Estimated by a model fitted to DFT

Calculations on a F interstitial next to a Mn interstitial in monoclinic ZrO2 with surrogate HSE06 yield a binding energy of the neutral pair of 2.72 eV.
With estimated HSE06, we obtain for a nearest-neighbor pair of N on the P site and a K atom occupying an In site in cubic InP (space group F-43m) an energy gain upon K_In(-2) + N_P(0) → K_In–N_P(-2) of 0.76 eV.